According to ML-DFT (r2SCAN), HfZr2Sb2 in P4/mbm has an ω_p of 2.36 eV.

At the ML-DFT (r2SCAN) level, Ti5V2B6C3 in Cmmm shows an ω_p of 2.94 eV.